Estimates, from a fitted model

# ML-estimated transverse acoustic velocity [km/s]; ML-estimated enthalpy of formation [eV/at.]
TaNiC (tantalum nickel carbide) = 3.02, -0.43
Pd1 S1 Te1 = 1.76, -0.29
Ca1 Ge1 N2 Sr1 = 3.23, -0.85
Au0.8Ga1.2O3 (gold gallium oxide) = 2.61, -1.32
As1 Cd2 Eu4 Fe1 Sb4 = 1.92, -0.86
Nb3FeC2 = 3.97, -0.50
Y3Ni4Sb4 (yttrium nickel antimonide) (I-42m, #121) = 2.64, -0.82
Cr0.2Mo0.8Si2 (chromium molybdenum silicide) = 5.3, -0.41